Surrogate-model predictions

{"formula": "wurtzite AlN", "sg": "P63mc", "case": "vacancy of Al next to interstitial C", "xc": "ML-DFT-HSE06", "remark": "shallow levels aren't counted", "transition level above valence band (-1/-2) [eV]": 3.82}
{"formula": "zinc(II) selenide", "case": "Al_Zn-Va_Se", "xc": "ML-estimated DFT-HSE06", "remark": "shallow levels aren't counted", "transition level above valence band (+3/+1) [eV]": 0.98}
{"formula": "α-aluminium oxide", "sg": "R3̄c", "case": "Cuᵢ-Cuᵢ", "xc": "estimated DFT-HSE06", "remark": "shallow levels aren't counted", "transition level above valence band (+5/+4) [eV]": 0.22}
{"formula": "beta-Si3N4", "sg": "P63/m", "case": "Zr on Si's site next to interstitial Mn", "xc": "ML-DFT-HSE06", "remark": "shallow levels aren't counted", "transition level above valence band (+3/+2) [eV]": 0.21}